Compound & Symmetry & Functional & Remark & Result \\
\hline
GaPuGdO5 & Pbam, #55 & ML-DFT-r2SCAN & - & bulk elastic modulus 171 GPa \\
amorphous Ge35Ti10Sn9S46 & - & ML-r²SCAN+rVV10 & a learned potential made the glass & ρ 3.91 g/cm³ \\